# Output of a DFT surrogate for possibly hypothetical materials (not first-principles results)

With ML-r2SCAN+rVV10, we obtain for monoclinic Rb2CsTlI4 [P2/m, no. 10] a hole mass of 3.18 m_e.

With ML-DD-RSH-CAM, we obtain for F vacancy in BaSnF4 [R-3m] (remark: further charges may be stable) a transition level above valence band (0/-1) of 5.27 eV.

Calculations on the Ba(110)/BaO-terminated BaZrO3(001) interface with ML-r2SCAN+rVV10 (remark: this method failed a lab check) yield a work of separation of 0.74 J/m².

Calculations on tetragonal SrTiHgN5 [P4/nmm, no. 129] with ML-HSE06 yield a predicted band gap of 0.00 eV.

Calculations on amorphous SiO2/HfO2 with an oxide layer of 75% Ge and 25% Eu with ML-r2SCAN (remark: a learned potential made the glass; this method failed a lab check; the HfO2 is largely crystalline) yield a threshold shift of -0.176 V.

With ML-r2SCAN+rVV10, we obtain for monoclinic Ga2S3 [Cm, no. 8] a formation energy of -0.80 eV/atom.

Calculations on tetragonal MgORuP2 [I-4m2, no. 119] with ML-r2SCAN yield a plasma frequency of 3.32 eV.

With ML-r2SCAN, we obtain for cubic BaInV2 [Fm-3m, no. 225] a predicted band gap of 0.00 eV.

With ML-r2SCAN, we obtain for crystalline NbVN2 on top of HfO2, with 4.5 O/nm² at the interface (remark: a learned potential made the glass; this method failed a lab check) an effective work function of 5.12 eV.

With ML-r2SCAN with HSE06 band edges, we obtain for Ni2Ga3 on Si(110), with segregated Be (remark: this method failed a lab check) an electron barrier of 0.53 eV.

With ML-r2SCAN+rVV10 with HSE06 band edges, we obtain for I4/mmm OsAl2(110) on P-6m2 GaSe(0001) a valence offset (film less substrate) of 0.98 eV.

With ML-r2SCAN, we obtain for the (10-10) surface of Hf5Si3N [P63/mcm] a surface energy of 2.12 J/m2.